Estimated by a model fitted to DFT

ML-estimated r2SCAN+rVV10 run on cubic Ti3InN (100) deposited on tetragonal InGaP2 (112) [zincblende (110)] (remark: this method failed a lab check: work of separation) finished: work of separation = 2.31 J/m²
ML-estimated r2SCAN+rVV10 run on tetragonal Hf2Si (101) deposited on hexagonal YSi2 (10-10) finished: work of separation = 3.3 J/m²
ML-estimated r2SCAN+rVV10 run on Cmcm HfTe5(010) on P6/mmm YSi2(10-11) finished: work of separation = 0.45 J/m²
ML-estimated r2SCAN+rVV10 run on monoclinic MoTe2 (001) deposited on cubic InTe (100) finished: work of separation = 0.36 J/m²
ML-estimated r2SCAN+rVV10 run on Ba(110) on YTaO4(010) (M′-fergusonite structure) (remark: this method failed a lab check: a work of adhesion's change between two substrates) finished: work of separation = 0.92 J/m²
ML-estimated r2SCAN+rVV10 run on cubic V (110) deposited on cubic Ag2O (100) (remark: this method failed a lab check: work of separation) finished: work of separation = 5.56 J/m²
ML-estimated r2SCAN+rVV10 run on I4/mcm Zr2Ni(101) on Pm-3m TbHg(100) finished: work of separation = 2.98 J/m²
ML-estimated r2SCAN+rVV10 run on hexagonal Tm (0001) deposited on cubic BaZrO3 (100) (remark: this method failed a lab check: work of separation) finished: work of separation = 2.05 J/m²
ML-estimated r2SCAN+rVV10 run on tetragonal PbClF (001) deposited on tetragonal PrOI (001) finished: work of separation = 0.34 J/m²
ML-estimated r2SCAN+rVV10 run on cubic NbRh3 (100) deposited on cubic NdPt2 (100) finished: work of separation = 4.26 J/m²
ML-estimated r2SCAN+rVV10 run on I4/mmm Pa(110) on P63/mmc Ru(10-11) finished: work of separation = 5.81 J/m²
ML-estimated r2SCAN+rVV10 run on trigonal Ta2N (0001) deposited on hexagonal GaN (10-10) (remark: this method failed a lab check: work of separation) finished: work of separation = 4.12 J/m²
ML-estimated r2SCAN+rVV10 run on orthorhombic AuSn4 (010) deposited on cubic PtSn2 (110) finished: work of separation = 0.98 J/m²
ML-estimated r2SCAN+rVV10 run on P-31c Ti6O(0001) on P-3m1 Sb2Te(0001) finished: work of separation = 2.04 J/m²
ML-estimated r2SCAN+rVV10 run on hexagonal Ti3SiC2 (0001) deposited on cubic HoTl (110) finished: work of separation = 3.23 J/m²
ML-estimated r2SCAN+rVV10 run on tetragonal Hf3Ge2 (110) deposited on hexagonal YSi2 (11-20) finished: work of separation = 2.58 J/m²
ML-estimated r2SCAN+rVV10 run on cubic ScRh3 (100) deposited on cubic Na (110) finished: work of separation = 1.64 J/m²
ML-estimated r2SCAN+rVV10 run on hexagonal C (0001) deposited on tetragonal Co2B (101) finished: work of separation = 0.42 J/m²
ML-estimated r2SCAN+rVV10 run on F-43m GaSb(111)A on R-3m Ca2PI(0001) finished: work of separation = 0.51 J/m²
ML-estimated r2SCAN+rVV10 run on cubic ZrO2 (111) deposited on orthorhombic FeAs2 (001) finished: work of separation = 0.88 J/m²
ML-estimated r2SCAN+rVV10 run on rhombohedral RbDyO2 (10-14) deposited on rhombohedral CdCl2 (0001) finished: work of separation = 0.37 J/m²
ML-estimated r2SCAN+rVV10 run on W2C (111) covered by Ce (001) (remark: this method has passed no lab check, and failed one on pairs that react) finished: work of separation = 3.72 J/m²
ML-estimated r2SCAN+rVV10 run on tetragonal InGaAs2 (100) [zincblende (110)] deposited on cubic InP (100) finished: work of separation = 1.43 J/m²
ML-estimated r2SCAN+rVV10 run on rhombohedral Ni3C (01-12) deposited on cubic Ni (111) finished: work of separation = 3.94 J/m²
ML-estimated r2SCAN+rVV10 run on R-3m KErS2(0001) on F-43m AlAs(110) finished: work of separation = 0.22 J/m²
ML-estimated r2SCAN+rVV10 run on Cmcm TiSi2(001) on Pnma LaLuO3(100) (remark: this method failed a lab check: work of separation) finished: work of separation = 1.65 J/m²
ML-estimated r2SCAN+rVV10 run on monoclinic HfS3 (001) deposited on orthorhombic CaPtO3 (110) finished: work of separation = 0.56 J/m²
ML-estimated r2SCAN+rVV10 run on Cmcm ScGe(001) on P-3m1 La2O2S(0001) (remark: this method failed a lab check: work of separation) finished: work of separation = 1.31 J/m²
ML-estimated r2SCAN+rVV10 run on tetragonal RuO2 (101) deposited on tetragonal CoPt (100) finished: work of separation = 2.9 J/m²
ML-estimated r2SCAN+rVV10 run on cubic Co (100) deposited on cubic SnTe (110) (remark: this method failed a lab check: work of separation) finished: work of separation = 2.11 J/m²
ML-estimated r2SCAN+rVV10 run on Fm-3m PbS(111) on Fm-3m Ar(111) finished: work of separation = 0.13 J/m²
ML-estimated r2SCAN+rVV10 run on hexagonal Ru (0001) deposited on cubic InP (111)A (remark: this method failed a lab check: work of separation) finished: work of separation = 3.46 J/m²